Q: What does ML-HSE06 give for Pd3Ga3Ge5P8S4 (P1)?
A: The predicted Eg is 0.0 eV.